Within ML-r2SCAN, the (010) surface of Ti17O32 [Imm2] is found to have a vacuum work function of 3.70 eV.

Within ML-r2SCAN+rVV10, a (0 0 1) slab of monoclinic Sr2In3SiTe3Pt6 [C2/m] is found to have a vacuum work function of 4.25 eV.

Within ML-r2SCAN, the (100) surface of Mn4FeB5 [Pnma] is found to have a vacuum work function of 4.28 eV.

A (2 1 1) slab of cubic K5(CN2)3 [Im-3m] was studied in ML-r2SCAN, where its vacuum work function equals 3.55 eV.

Within ML-r2SCAN, a (11-20) slab of rhombohedral Ta2V3Os [R-3m] is found to have a vacuum work function of 3.97 eV.

The (10-1) surface of Ag5Al3 [C2/m] was studied in ML-PBEsol, where its vacuum work function equals 4.47 eV.

A (11-20) slab of hexagonal Hf2TaC2P [P6_3mc] was studied in ML-r2SCAN, where its vacuum work function equals 3.73 eV.

Within ML-r2SCAN+rVV10, the (010) surface of MnInHfS3 [Cmcm] is found to have a vacuum work function of 3.88 eV.

A (1 0 1) slab of tetragonal Ta2Sb [P4/nmm] was studied in ML-r2SCAN, where its vacuum work function equals 4.24 eV.

A (2 1 0) slab of tetragonal Mg3Zr2Si4 [P4_12_12] was studied in ML-r2SCAN, where its vacuum work function equals 3.90 eV.

A (0 0 1) slab of orthorhombic TaPd2 [Cmcm] was studied in ML-r2SCAN, where its vacuum work function equals 4.72 eV.

Within ML-r2SCAN, a (0 4 1) slab of orthorhombic CaNi2Al3 [Cmcm] is found to have a vacuum work function of 3.64 eV.

Within ML-r2SCAN, a (0 0 1) slab of triclinic TiTe2WS8 [P-1] is found to have a vacuum work function of 5.25 eV.

Within ML-r2SCAN+rVV10, the (10-11) surface of Y7ZrIn14Cu8Sn [P321] is found to have a vacuum work function of 4.03 eV.

Within ML-r2SCAN, a (1 0 5) slab of tetragonal HoPt2Ge2 [I4/mmm] is found to have a vacuum work function of 4.14 eV.

Within ML-r2SCAN+rVV10, a (1 1 0) slab of cubic Nb3Te6IrPd2 [Pm-3n] is found to have a vacuum work function of 4.63 eV.